These calculated values have been blurred a little, so none is exact

{"compound": "monoclinic HfO2", "space_group": "P21/c", "system": "Ca in place of one Hf atom paired with Lu in place of one Hf atom", "method": "approximate HSE06", "remark": "the host may rearrange around Ca_Hf–Lu_Hf(+1); the host may rearrange around Ca_Hf(0)", "reaction energy gain for Ca_Hf(0) + Lu_Hf(+1) → Ca_Hf–Lu_Hf(+1) [eV]": 1.17}